Surrogate-model predictions for possibly hypothetical materials

MnPrGeO₅ (space group P1̄) by ML-r2SCAN+U → electron effective mass m* 2.58 m_0
CaAg₂Cs₂Cl₆ (space group C2/m) by ML-r2SCAN+rVV10 → electron effective mass m* 0.49 m_0
CdBa₂Te₃ (space group Pnma) by ML-r2SCAN+rVV10 → electron effective mass m* 0.41 m_0
ZrAlMnO₅ (space group Cmc2₁) by ML-r2SCAN+U → electron effective mass m* 3.2 m_0